Values estimated by a neural network for real and hypothetical materials.

Crystal; Symmetry; System; Theory; Result
MnPd2Pt9; P4/mmm; (102) surface; ML-DFT (r2SCAN); E_vac − EF 5.26 eV
CaTiO3; I4/mcm; -; ML-DFT (r2SCAN); formation enthalpy -3.44 eV/atom
SrGa2SnAsP3; Cm; -; ML-DFT (r2SCAN); r2SCAN-calculated ε_inf 10.4
InAlP2; I-42d; (211) surface; ML-DFT (r2SCAN); surface energy 1.04 J/m²